Estimates for ideal, clean interfaces

1. Fm-3m Pt(100) on Pnma Nb2C(201): ML-estimated r2SCAN+rVV10 work of separation W<sub>sep</sub> 5.41 J/m²
2. P4/mbm V3B2(100) on I41/amd ScPO4(110): ML-estimated r2SCAN+rVV10 (remark: this method failed a lab check: work of separation) work of separation W<sub>sep</sub> 1.51 J/m²